Output of a DFT surrogate (not simulated directly)

[ML-r2SCAN meta-GGA] TaNb4Co4P4 (I4/m): ε″(633 nm) = 23.9
[ML-r²SCAN+U] Li₄Ti₅V₃O₁₆ (P2/m): elastic modulus = 181 GPa
[ML-r²SCAN+SOC] Rb3BeCl5 (I4/mcm): magnitude of the conduction-band spin splitting = 0.0 meV
[ML-r2SCAN meta-GGA] TiNi₄Cu (F4̄3m): interband imaginary permittivity ε″ at 0.75 eV = 85
[ML-r²SCAN+rVV10] Al(111)/LuZn(110) [Pm3̄m]: contact potential difference (CPD) = 0.18 eV
[ML-r2SCAN meta-GGA] Nb6AuRu (Pm-3): hydrostatic bulk modulus = 209 GPa
[ML-r²SCAN+SOC] RbLiSe (P4/nmm): valence-band spin-splitting coefficient α = 0.0000 eV Å
[ML-r2SCAN meta-GGA] Sr₂TiSnO₆ (R3): electronic part of the polarisability (αel) = 16.6 Å³ per formula unit
[ML-r2SCAN meta-GGA] MgPt(CN)₄ (1 0 1) (P4₂/mcm): isotropic part of the surface stress tensor (positive for tension) = 0.07 N/m
[ML-r²SCAN shifted to the HSE06 gap] RaTcF₆ (R3̄m): V-number = 63
[ML-r2SCAN meta-GGA] Y3Mg3TiCu2 (P-62m) (remark: probably metallic, and in good metals electrons carry most of the heat): theoretical minimum κL = 0.652 W/(m·K)
[ML-r2SCAN meta-GGA] Sr3Au2Zn2P4 (P-3m1): CIELAB lightness = 69.4
[ML-r²SCAN+U shifted to the HSE06 gap] PaPuO₄ (I4₁/amd): long-wavelength refractive-index anisotropy = 0.106
[ML-r²SCAN with HSE06's shift] a-(SiO₂)₀.₅₃₃(La₂O₃)₀.₂₁₂(ZrO₂)₀.₂₅₅ (remark: a learned potential made the glass; this method failed a lab check): refractive index at 633 nm = 1.854
[ML-r2SCAN meta-GGA] Mg₃Cu₂Sn (P4/mmm): small-sphere absorption in water over the 400–700 nm range = 10.2 μm²/μm³
[ML-r²SCAN+rVV10] CaSbPF₈ (Cc): hole density-of-states effective mass = 8.5 m0
[ML-r2SCAN meta-GGA] Nb4GeC2P (P-6m2): lowest plasma frequency ωp = 4.10 eV
[ML-r2SCAN meta-GGA] LiCa₃ScSn₃ (Pnnn): R at λ = 550 nm = 48.9 %
[ML-r2SCAN meta-GGA] Pd₂AgGa₈ (C2/m): interband imaginary permittivity ε″ at 0.5 eV = 96
[ML-r2SCAN meta-GGA] CoGaAl (Cmcm): R at λ = 550 nm = 41.7 %
[ML-r2SCAN meta-GGA] YCoAlGe2 (I-4m2): ρλ = 26.7 ×10⁻¹⁶ Ω m²
[ML-r2SCAN meta-GGA] Nb₃CN₂ (Immm): interband imaginary permittivity ε″ at 1.25 eV = 26.2
[ML-r²SCAN+rVV10] Tl2Ag2GeTe3SeS2 (C2), at 300 K: lattice heat conductivity = 0.37 W/(m·K)
[ML-r2SCAN meta-GGA] MnPtCu₄ (C2/m): R at λ = 550 nm = 58.1 %
[ML-r²SCAN+rVV10] Pm-3m BaZrO3(100) on P63mc CdS(11-20): interface dipole potential = -1.38 eV
[ML-r2SCAN meta-GGA] ZrV (P4/nmm): bare intraband plasma frequency ħω_p = 3.60 eV
[ML-r2SCAN meta-GGA] MoFeIrPt (I4̄m2): T_Debye = 407 K
[ML-r²SCAN+SOC] PbAgI₃ (C2/m): magnitude of the conduction-band spin splitting = 0.0 meV
[ML-r2SCAN meta-GGA] Li3F8 (P21/c), at 300 K: phononic thermal diffusivity = 0.65 mm²/s
[ML-r²SCAN+rVV10] SrCaTeSe (P6₃mc), T/K = 300: median mean free path Λ of thermal energy carriers = 22.9 nm
[ML-r²SCAN+rVV10] Y₃ScC₂ (C2/m): CIELAB lightness = 66.2
[ML-r2SCAN meta-GGA] Ba₂Au₃Zn₄Ga (P4̄m2): C13 = 56 GPa